Estimated by a model fitted to DFT

At the estimated HSE06 level, Hf substituting for Ga next to Sb replacing a Ga atom in β-Ga2O3 shows a binding energy at E_F = mid-gap of -0.68 eV.

At the ML-predicted HSE06 level, potassium replacing a gallium atom paired with a sulfur atom occupying an arsenic site in zinc-blende GaAs shows a charge-neutral pair binding energy of 2.03 eV.

At the ML-predicted HSE06 level, the Li-on-Hf substitution paired with a single Zr atom replacing Hf at nearest-neighbour distance in ferroelectric orthorhombic HfO2 shows a binding energy of the neutral pair of 0.08 eV.

At the surrogate HSE06 level, the Mn_i-N_i pair in cubic Sc2O3 [Ia-3] shows a complex binding energy, Mn_i(+2) + N_i(+1) → Mn_i–N_i(+3) of 0.3 eV.

At the ML-predicted HSE06 level, Al on Si's site next to N on C's site in 3C-SiC shows a complex binding energy for total charge 0 of 0.95 eV.

At the estimated HSE06 level, the O_Sb-Te_Sb pair in zinc-blende GaSb [F-43m] shows a binding energy for E_F pinned at the valence band's top of 0 eV.

According to estimated HSE06, the Co_i-Co_i pair in silicon has a binding energy (positive if they attract) (between neutral defects) of 0.52 eV.

According to ML-estimated HSE06, the C_Si-I_Ge pair in zinc-blende SiGe (an ordered alloy) has an energy lowering upon pairing, C_Si(0) + I_Ge(+2) → C_Si–I_Ge(+2) of 0.65 eV.

At the ML-predicted HSE06 level, Si on Cu's site next to interstitial H in cuprite Cu2O shows a pair binding energy (Si_Cu(0) + H_i(0) → Si_Cu–H_i(0)) of 1.25 eV.

According to ML-HSE06, the Hf_Ga substitutional defect in the first coordination shell of substitutional Te on the P site in zinc-blende GaP [F-43m] has a fixed-charge binding energy for Hf_Ga(+1) + Te_P(+1) + 2 e⁻ → Hf_Ga–Te_P(0) of -0.19 eV.

According to ML-DFT-HSE06, a H interstitial defect paired with a vanadium interstitial defect in A-type La₂O₃ has a pairing energy for (Hᵢ–vanadiumᵢ)⁰ from Hᵢ⁻ + vanadiumᵢ⁺ (positive means attraction) of 0.6 eV.

At the estimated HSE06 level, sodium on the zinc site next to sodium on the zinc site in wurtzite ZnO shows a binding energy (positive if they attract) (Na_Zn(-1) + Na_Zn(-1) + h⁺ → Na_Zn–Na_Zn(-1)) of -0.07 eV.